Surrogate-model predictions

ML-estimated r2SCAN+rVV10 predicts that Fm-3m PtSn2(111) on P63/mmc Ta4AlC3(0001) has a work of separation of 2.6 J m-2.

ML-estimated r2SCAN+rVV10 gives Pb(111) on TaSi2(10−11) (C40 structure) (remark: this method has passed no lab check, and failed one on pairs that react) a work of separation of 1.5 J m-2.

ML-estimated r2SCAN+rVV10 gives V(110) on RuSb2(110) (remark: this method failed a lab check: work of separation) a work of separation of 2.8 J m-2.

ML-estimated r2SCAN+rVV10 gives ZrPtGe(001) on HfRu(100) a work of separation of 4.5 J m-2.

ML-estimated r2SCAN+rVV10 gives TiSi2(010) (Fddd) on YOF(0001) (remark: this method failed a lab check: work of separation) a work of separation of 0.6 J m-2.

ML-estimated r2SCAN+rVV10 gives TmAu(110) on Ca2Ta2O7(110) (remark: this method failed a lab check: work of separation) a work of separation of 1.4 J m-2.

ML-estimated r2SCAN+rVV10 gives NiAl(110) on Cs(100) a work of separation of 1 J m-2.

ML-estimated r2SCAN+rVV10 gives Ni3B(001) on V3Sb(110) a work of separation of 5.7 J m-2.

ML-estimated r2SCAN+rVV10 gives LiCl(100) on InAs(110) a work of separation of 0.2 J m-2.

ML-estimated r2SCAN+rVV10 gives MoGe2(001) on Ti8C5(0001) a work of separation of 4.1 J m-2.

ML-estimated r2SCAN+rVV10 predicts that Pt3Sn(111) on MoSi-ended Mo3Si(001) (A15 structure) (remark: this method has passed no lab check, and failed one on pairs that react) has a work of separation of 3.7 J m-2.

ML-estimated r2SCAN+rVV10 predicts that P4/nmm LaCuOS(101) on R-3c AlF3(0001) has a work of separation of 1.2 J m-2.

ML-estimated r2SCAN+rVV10 gives MoC(10-10) on NaCl(110) (remark: this method failed a lab check: work of separation) a work of separation of 0.5 J m-2.

ML-estimated r2SCAN+rVV10 gives the In(101)/PbWO4(001) interface (remark: this method failed a lab check: a work of adhesion's change between two substrates) a work of separation of 0.5 J m-2.

ML-estimated r2SCAN+rVV10 predicts that NdSe(100) on ScGe(111) has a work of separation of 1.3 J m-2.

ML-estimated r2SCAN+rVV10 predicts that P63/mmc Cd(10-11) on P4/mmm Ba2Nb5O9(001) has a work of separation of 1 J m-2.

ML-estimated r2SCAN+rVV10 gives Cu(111) on MgCO3(10−14) (calcite structure) (remark: this method failed a lab check: a work of adhesion's change between two substrates) a work of separation of 0.5 J m-2.

ML-estimated r2SCAN+rVV10 gives Fm-3m TbN(100) on Cmc21 BaZnF4(010) a work of separation of 0.7 J m-2.

ML-estimated r2SCAN+rVV10 predicts that CuAu(001) on Au(111) has a work of separation of 3 J m-2.

ML-estimated r2SCAN+rVV10 gives ZrGeTe4(010) on rhombohedral BaTiO3(11-20) a work of separation of 0.4 J m-2.

ML-estimated r2SCAN+rVV10 gives the Y(0001)/Sc2Si2O7(110) interface (remark: this method failed a lab check: a work of adhesion's change between two substrates) a work of separation of 1.6 J m-2.

ML-estimated r2SCAN+rVV10 gives hexagonal Co(0001) on BaMg2Sb2(0001) (remark: this method failed a lab check: work of separation) a work of separation of 1.7 J m-2.

ML-estimated r2SCAN+rVV10 predicts that SnF3(110) on ZnGa2O4(110) has a work of separation of 1.1 J m-2.

ML-estimated r2SCAN+rVV10 predicts that Ta2Se3(10-1) on Rb2SnCl6(100) (remark: this method failed a lab check: work of separation) has a work of separation of 0.2 J m-2.